Machine-learning estimates, not calculations

Task: estimate the ML-estimated r²SCAN+rVV10 result for Na(110) on Mo-ended Mo3Si(110) (A15 structure) (remark: this method has passed no lab check, and failed one on pairs that react).
Answer: work of separation 1.42 J/m²

Q: What does ML-estimated r²SCAN+rVV10 give for orthorhombic Pt3Ge2 (001) deposited on orthorhombic FeSi2 (110) (remark: this method failed a lab check: work of separation)?
A: The work of separation is 2.24 J/m².

Task: estimate the ML-estimated r²SCAN+rVV10 result for hexagonal Zr (0001) deposited on hexagonal TiB2 (10-11).
Answer: work of separation 4.48 J/m²

Q: What does ML-estimated r²SCAN+rVV10 give for cubic Cs2TeBr6 (100) deposited on orthorhombic GeF2 (100)?
A: The work of separation is 0.25 J/m².

Q: What does ML-estimated r²SCAN+rVV10 give for rhombohedral PdCoO2 (01-12) deposited on hexagonal CdS (10-10) (remark: this method failed a lab check: work of separation)?
A: The work of separation is 0.79 J/m².

Q: What does ML-estimated r²SCAN+rVV10 give for Fm-3m NdSe(100) on I4/mcm W2B(101)?
A: The work of separation is 2.32 J/m².

Task: estimate the ML-estimated r²SCAN+rVV10 result for tetragonal YB4 (110) deposited on orthorhombic Ru5Si3 (010).
Answer: work of separation 4.07 J/m²

Q: What does ML-estimated r²SCAN+rVV10 give for body-centered cubic K (110) deposited on cubic ZrB12 (100)?
A: The work of separation is 1.28 J/m².

Task: estimate the ML-estimated r²SCAN+rVV10 result for tetragonal CuMnAs (001) deposited on L12 Ni3Si (100).
Answer: work of separation 4.21 J/m²

Task: estimate the ML-estimated r²SCAN+rVV10 result for face-centered cubic Th (111) deposited on face-centered cubic Al (111).
Answer: work of separation 2.41 J/m²

Q: What does ML-estimated r²SCAN+rVV10 give for cubic TiRu (111) deposited on hexagonal Re (0001)?
A: The work of separation is 4.75 J/m².

Q: What does ML-estimated r²SCAN+rVV10 give for tetragonal Ni3P (110) deposited on B1 NdSb (100)?
A: The work of separation is 1.84 J/m².

Q: What does ML-estimated r²SCAN+rVV10 give for Pnma HfSi(001) on Pnma YF3(101) (remark: this method failed a lab check: work of separation)?
A: The work of separation is 0.85 J/m².

Q: What does ML-estimated r²SCAN+rVV10 give for tetragonal TiAl (001) deposited on cubic InSb (100) (remark: this method failed a lab check: work of separation)?
A: The work of separation is 3.16 J/m².

Q: What does ML-estimated r²SCAN+rVV10 give for cubic TiN (100) deposited on tetragonal TaP (101)?
A: The work of separation is 1.42 J/m².

Task: estimate the ML-estimated r²SCAN+rVV10 result for tetragonal MoSi2 (110) deposited on tetragonal Ni3P (110).
Answer: work of separation 3.14 J/m²

Q: What does ML-estimated r²SCAN+rVV10 give for cubic Sc3InN (111) deposited on cubic HoTl (111)?
A: The work of separation is 2.36 J/m².

Task: estimate the ML-estimated r²SCAN+rVV10 result for cubic SrMg (110) deposited on orthorhombic YFeO3 (100) (remark: this method failed a lab check: work of separation).
Answer: work of separation 1.97 J/m²

Q: What does ML-estimated r²SCAN+rVV10 give for tetragonal MoO2 (100) deposited on fcc Cu (110)?
A: The work of separation is 1.2 J/m².

Task: estimate the ML-estimated r²SCAN+rVV10 result for hexagonal FeSn (10-10) deposited on rhombohedral Bi (0001).
Answer: work of separation 0.92 J/m²

Q: What does ML-estimated r²SCAN+rVV10 give for tetragonal Ir3Si (110) deposited on orthorhombic Ru5Si3 (110)?
A: The work of separation is 5.18 J/m².

Task: estimate the ML-estimated r²SCAN+rVV10 result for AlB2-type ThNi2 (10-11) deposited on tetragonal TaRu (110).
Answer: work of separation 3.89 J/m²

Q: What does ML-estimated r²SCAN+rVV10 give for rock-salt NbN (100) deposited on cubic LaAlO3 (110) (remark: this method failed a lab check: work of separation)?
A: The work of separation is 1.82 J/m².

Q: What does ML-estimated r²SCAN+rVV10 give for hexagonal C (0001) deposited on tetragonal AlInAs2 (100) [zincblende (110)] (remark: this method failed a lab check: work of separation)?
A: The work of separation is 0.25 J/m².

Q: What does ML-estimated r²SCAN+rVV10 give for hexagonal Ti (0001) deposited on tetragonal Ti3Ge (101)?
A: The work of separation is 4.09 J/m².

Task: estimate the ML-estimated r²SCAN+rVV10 result for orthorhombic PtSi (011) deposited on chalcopyrite CuBS2 (101) (remark: this method failed a lab check: work of separation).
Answer: work of separation 1.67 J/m²

Q: What does ML-estimated r²SCAN+rVV10 give for hexagonal SrPd5 (0001) deposited on tetragonal Li2CN2 (101) (remark: this method failed a lab check: work of separation)?
A: The work of separation is 0.88 J/m².

Q: What does ML-estimated r²SCAN+rVV10 give for cubic AcH2 (110) deposited on orthorhombic Sr2SnS4 (010) (remark: this method failed a lab check: work of separation)?
A: The work of separation is 1.75 J/m².

Q: What does ML-estimated r²SCAN+rVV10 give for cubic Pd16S7 (110) deposited on cubic KCl (110) (remark: this method failed a lab check: work of separation)?
A: The work of separation is 0.73 J/m².

Task: estimate the ML-estimated r²SCAN+rVV10 result for tetragonal NbRu (111) deposited on TiSi2 (001) (Cmcm).
Answer: work of separation 4.1 J/m²

Q: What does ML-estimated r²SCAN+rVV10 give for cubic LaPt2 (111) deposited on orthorhombic YFeO3 (110) (remark: this method failed a lab check: work of separation)?
A: The work of separation is 2.73 J/m².

Task: estimate the ML-estimated r²SCAN+rVV10 result for tetragonal NbTe4 (100) deposited on tetragonal TaAs (001).
Answer: work of separation 2.07 J/m²